Values estimated by a neural network for materials that may not exist (not simulated directly):

Nb$_5$C$_4$ [I4/mmm] / ML-r²SCAN / estimated electronic band gap 0.00 eV
Y$_4$Al$_3$Cr$_3$F$_{30}$ [Cmce] / ML-r²SCAN / estimated electronic band gap 3.14 eV
Zr$_5$Ta$_4$SiGe$_4$ [I4cm] / ML-r²SCAN / estimated electronic band gap 0.00 eV
RaLi$_7$Tl$_{11}$Se$_{21}$ [C2/c] / ML-r²SCAN+rVV10 / estimated electronic band gap 0.49 eV
NiU$_3$O$_{10}$ [P$\bar{1}$] / ML-r²SCAN+U / estimated electronic band gap 1.97 eV
Sc$_6$AgPb [P$\bar{6}$m2] / ML-r²SCAN / estimated electronic band gap 0.00 eV
MgIn$_4$S$_7$ [P$\bar{3}$m1] / ML-TASK / estimated electronic band gap 1.90 eV
Tl$_{24}$La$_7$BiSb$_{16}$O$_{48}$ [P$\bar{3}$m1] / ML-r²SCAN / estimated electronic band gap 1.53 eV
Bi$_7$V$_{24}$BO$_{72}$ [C2] / ML-r²SCAN / estimated electronic band gap 2.65 eV
Cr2TaTe5 [P21/m] / ML-r²SCAN+rVV10 / estimated electronic band gap 0.00 eV
Mo$_5$Si$_2$ [I4$_1$/amd] / ML-r²SCAN / estimated electronic band gap 0.00 eV
CaLa$_3$Ir [P2$_1$/m] / ML-r²SCAN / estimated electronic band gap 0.00 eV